Estimated by a model fitted to DFT

Crystal; Functional; Remark; Work of separation [J/m²]
Fm-3m TiC(100) on Fm-3m CsF(100); surrogate r2SCAN+rVV10; this method failed a lab check: work of separation; 0.5
hexagonal WC(11-20) on top of β-W(110); surrogate r2SCAN+rVV10; -; 5.7